Estimates for ideal, clean interfaces

* cubic Nb₃Al₂C (100)/cubic potassium chloride (100) interface: ML-estimated r2SCAN+rVV10 (remark: this method failed a lab check: work of separation) separation work 0.59 J/m2
* hexagonal vanadium aluminum carbide (0001)/orthorhombic cesium sulfide (100) interface: ML-estimated r2SCAN+rVV10 (remark: this method failed a lab check: work of separation) separation work 0.57 J/m2
* hexagonal molybdenum disulfide (0001)/orthorhombic ruthenium diantimonide (010) interface: ML-estimated r2SCAN+rVV10 separation work 0.33 J/m2
* tetragonal Ti₅Te₄ (100)/orthorhombic BaAu₂P₄ (001) interface: ML-estimated r2SCAN+rVV10 (remark: this method failed a lab check: work of separation) separation work 1.29 J/m2
* cubic actinium dihydride (111)/hexagonal PtSn (101̄0) interface: ML-estimated r2SCAN+rVV10 separation work 1.45 J/m2
* orthorhombic chromium monoboride (111)/cubic calcium (111) interface: ML-estimated r2SCAN+rVV10 separation work 2.51 J/m2
* orthorhombic gadolinium aluminate (100)/orthorhombic calcium titanate (001) interface: ML-estimated r2SCAN+rVV10 separation work 3 J/m2
* Fm-3m Cu(111) on P4/nmm BaHI(001): ML-estimated r2SCAN+rVV10 (remark: this method failed a lab check: work of separation) separation work 0.43 J/m2
* I4/mcm Zr2Si(101) on F-43m GaP(100): ML-estimated r2SCAN+rVV10 (remark: this method failed a lab check: work of separation) separation work 3.06 J/m2
* cubic LaMg (110)/cubic strontium fluoride (110) interface: ML-estimated r2SCAN+rVV10 (remark: this method failed a lab check: work of separation) separation work 0.95 J/m2
* cubic osmium monosilicide (110)/tetragonal barium trisulfide (001) interface: ML-estimated r2SCAN+rVV10 separation work 1.7 J/m2
* cubic V₃Ge (110)/cubic iridium triantimonide (110) interface: ML-estimated r2SCAN+rVV10 (remark: this method failed a lab check: work of separation) separation work 4.14 J/m2
* cubic rhodium (111)/rhombohedral MgAl₂Se₄ (0001) interface: ML-estimated r2SCAN+rVV10 (remark: this method failed a lab check: work of separation) separation work 0.79 J/m2
* Pnnm CaCl2(010) on P-4m2 AlInAs2(100) [zincblende (110)]: ML-estimated r2SCAN+rVV10 separation work 1.03 J/m2
* cubic iridium (110)/orthorhombic silicon diselenide (100) interface: ML-estimated r2SCAN+rVV10 (remark: this method failed a lab check: work of separation) separation work 1.87 J/m2
* cubic ruthenium aluminide (111)/cubic vanadium (111) interface: ML-estimated r2SCAN+rVV10 separation work 8.05 J/m2
* Pm-3m SrTl(111) on I4/mmm Ca4Bi2O(001): ML-estimated r2SCAN+rVV10 (remark: this method failed a lab check: work of separation) separation work 0.87 J/m2
* orthorhombic zinc chloride (100)/cubic lead sulfide (111) interface: ML-estimated r2SCAN+rVV10 separation work 0.31 J/m2
* hexagonal tantalum disilicide (101̄0)/cubic yttrium nitride (100) interface: ML-estimated r2SCAN+rVV10 (remark: this method failed a lab check: work of separation) separation work 2.05 J/m2
* tetragonal titanium trialuminide (112)/orthorhombic tantalum(V) nitride (001) interface: ML-estimated r2SCAN+rVV10 (remark: this method failed a lab check: work of separation) separation work 2.13 J/m2
* orthorhombic strontium hafnate (010)/cubic sodium bromide (100) interface: ML-estimated r2SCAN+rVV10 separation work 1.02 J/m2
* Ru(0001) on N-ended Ta2N(11−21) (ε-Fe2N structure): ML-estimated r2SCAN+rVV10 (remark: this method has passed no lab check, and failed one on pairs that react) ideal work of separation (W_sep) 3.67 J/m2
* cubic triiron silicide (100)/orthorhombic Ca₃Ti₂O₇ (100) interface: ML-estimated r2SCAN+rVV10 (remark: this method failed a lab check: work of separation) separation work 1.61 J/m2
* orthorhombic ruthenium diboride (110)/orthorhombic cesium peroxide (011) interface: ML-estimated r2SCAN+rVV10 (remark: this method failed a lab check: work of separation) separation work 0.7 J/m2